Calculated results with some random noise added

Calculations on a fluorine atom occupying an oxygen lattice site paired with an oxygen vacancy (F(O)–V(O)) in alpha-quartz silica [#154] with approximate hybrid DFT (HSE06) yield an Eb for (F(O)-V(O))^{+} from F(O)^{+} + V(O)^{0} (isolated defects minus complex) of 0.5 eV.
Calculations on a fluorine atom occupying an oxygen lattice site paired with a hafnium atom occupying an aluminum lattice site (F(O)–Hf(Al)) in α-alumina [#167] with approximate hybrid DFT (HSE06) (remark: some electrons of F_O–Hf_Al(-3) may be the host's own) yield a (2−/3−) triple acceptor level above the valence band of 8.14 eV.
With approximate hybrid DFT (HSE06), we obtain for an iron atom occupying a gallium lattice site paired with a nitrogen vacancy (Fe(Ga)–V(N)) in wurtzite gallium nitride an Eb for Fermi level at the conduction band minimum (isolated defects minus complex) of 1.27 eV.
Calculations on interstitial manganese (Mn(i)) diffusion in diamond-cubic carbon (net charge 0, unpaired electrons: 1) with approximate hybrid DFT (HSE06) (remark: If the spin changes on the way, to 3 unpaired electrons, the barrier in r2SCAN could be as low as 1.38 eV; If the spin changes on the way, to 3 unpaired electrons, the barrier in HSE06 could be as low as 0.82 eV) yield a migration barrier in all three dimensions of 1.39 eV.
Calculations on interstitial arsenic (As(i)) diffusion in ordered crystalline IGZO (triply positive) with approximate DFT (r2SCAN) yield a migration energy (Em) parallel to [0 1 0] of 1.85 eV.
Calculations on a gallium atom occupying an indium lattice site paired with a zinc atom occupying an indium lattice site (Ga(In)–Zn(In)) in bixbyite indium oxide [#206] with approximate hybrid DFT (HSE06) yield an Eb for Fermi level at the conduction band minimum (isolated defects minus complex) of -0.31 eV.
Calculations on a nitrogen atom occupying an oxygen lattice site paired with a scandium atom occupying a hafnium lattice site (N(O)–Sc(Hf)) in monoclinic hafnium oxide [#14] with approximate hybrid DFT (HSE06) yield a (2+/+) double donor level above the valence band of 1.69 eV.
Calculations on a lithium atom occupying a zinc lattice site paired with a silicon atom occupying a zinc lattice site (Li(Zn)–Si(Zn)) in wurtzite zinc oxide with approximate hybrid DFT (HSE06) (remark: a level of Li_Zn(0) may be missing; Li_Zn probably holds its hole too weakly here) yield an Eb for Fermi level at the valence band maximum (isolated defects minus complex) of 0.98 eV.
Calculations on an aluminum atom occupying a gallium lattice site paired with a gallium interstitial (Al(Ga)–Ga(i)) in β-gallium oxide with approximate hybrid DFT (HSE06) yield a (3+/+) transition level below the conduction band of -0.23 eV.
With approximate hybrid DFT (HSE06), we obtain for a silver atom occupying a cadmium lattice site paired with a tellurium vacancy (Ag(Cd)–V(Te)) in zinc-blende cadmium telluride [#216] a (+/−) transition level above the valence band of 1.03 eV.
With approximate hybrid DFT (HSE06), we obtain for a chlorine atom occupying an oxygen lattice site paired with an oxygen vacancy (Cl(O)–V(O)) in m-zirconia an Eb for Fermi level in the middle of the gap (isolated defects minus complex) of 0.37 eV.
With approximate hybrid DFT (HSE06), we obtain for a nitrogen atom occupying an arsenic lattice site paired with interstitial hydrogen (N(As)–H(i)) in zinc-blende gallium arsenide an Eb for neutral defects (isolated defects minus complex) of 1.22 eV.
With approximate hybrid DFT (HSE06), we obtain for a chlorine atom occupying a selenium lattice site paired with a nitrogen atom occupying a selenium lattice site (Cl(Se)–N(Se)) in zinc-blende ZnSe an Eb for neutral defects (isolated defects minus complex) of 3.39 eV.
With approximate hybrid DFT (HSE06), we obtain for As on Si's site next to interstitial Ni in diamond cubic Si [Fd-3m] an Eb for (As(Si)-Ni(i))^{+} from As(Si)^{+} + Ni(i)^{0} (isolated defects minus complex) of -0.33 eV.
With approximate hybrid DFT (HSE06), we obtain for interstitial sulfur (S(i)) diffusion in zinc-blende gallium phosphide (net charge 0) a migration barrier in all three dimensions of 1.15 eV.
With approximate hybrid DFT (HSE06), we obtain for a nitrogen atom occupying an oxygen lattice site (N(O)) in cuprous oxide [#224] a (+/0) donor level above the valence band of 0.06 eV.
With approximate hybrid DFT (HSE06), we obtain for a gallium atom occupying an aluminum lattice site paired with a nitrogen vacancy (Ga(Al)–V(N)) in wurtzite aluminum nitride an Eb for (Ga(Al)-V(N))^{2+} from Ga(Al)^{0} + V(N)^{2+} (isolated defects minus complex) of 0.19 eV.
With approximate hybrid DFT (HSE06), we obtain for a boron atom occupying a silicon lattice site paired with a carbon atom occupying a nitrogen lattice site (B(Si)–C(N)) in β-silicon nitride a (2+/+) double donor level above the valence band of 0.77 eV.
With approximate hybrid DFT (HSE06), we obtain for La on Hf's site next to Si on Hf's site in HfSiO4 [I41/amd] a (2−/3−) triple acceptor level above the valence band of 5.36 eV.
Calculations on interstitial tin (Sn(i)) diffusion in orthorhombic yttrium fluoride (net charge 0) with approximate DFT (r2SCAN) yield a migration energy (Em) parallel to [0 1 0] of 0.17 eV.
Calculations on Ga on Hf's site next to Ga on Hf's site in HfZrO4 [Pc] (an ordered alloy) with approximate hybrid DFT (HSE06) (remark: the host may rearrange around Ga_Hf–Ga_Hf(0)) yield an Eb for (Ga(Hf)-Ga(Hf))^{0} from Ga(Hf)^{0} + Ga(Hf)^{0} (isolated defects minus complex) of 1.6 eV.
Calculations on a carbon atom occupying a phosphorus lattice site paired with an indium vacancy (C(P)–V(In)) in ZB indium phosphide with approximate hybrid DFT (HSE06) (remark: C_P–v_In can rearrange into a lower defect; v_In can rearrange into a lower defect) yield an Eb for (C(P)-V(In))^{3-} from C(P)^{-} + V(In)^{2-} (isolated defects minus complex) of -0.01 eV.
With approximate hybrid DFT (HSE06), we obtain for a fluorine atom occupying an oxygen lattice site paired with interstitial hydrogen (F(O)–H(i)) in argutite (germanium dioxide) an Eb for Fermi level at the conduction band minimum (isolated defects minus complex) of -0.56 eV.
Calculations on P migration by the interstitial mechanism in WS2 [P63/mmc] (bulk 2H, charge -1) with approximate DFT (r2SCAN) yield a migration barrier in the (0 0 1) plane of 1.64 eV.